All results below come from a machine-learned surrogate that estimates what the named method would give; none is a calculation or measurement. Some random noise has been added.

ML-HSE06 predicts the total vacancy-dopant binding energy for a monovacancy with one Zn and one Al substituted in its first shell in Si (remark: all defects neutral) to be 3.23 eV.
According to ML-HSE06, the pair binding energy for substitutional Na on the Ge site directly beside an interstitial C atom in SiGe, ordered as zinc blende (the real alloy is random) (remark: all defects neutral) equals 3.3 eV.
Estimated complex binding energy (sum of the two neutral formation energies minus that of the neutral pair) for the nearest-neighbour pair of F at an interstitial site and substitutional Ba in Ge (ML-HSE06): 1.4 eV.
For reference, the ML-HSE06 binding energy for Hf at a site normally held by Ge immediately neighbouring S at an interstitial site in SiGe, ordered as zinc blende (the real alloy is random) (remark: all defects neutral) is 1.71 eV.
The pair stabilization energy (energy saved by combining two neutral defects into a neutral complex) obtained with ML-HSE06 for Ta at an interstitial site and an extra Fe atom between lattice sites on neighbouring sites in silicon is about 1.3 eV.
For W on a host lattice site next to interstitial Mo in germanium, ML-HSE06 gives the pair dissociation energy (energy needed to split the neutral pair into isolated neutral defects) as 2.74 eV.
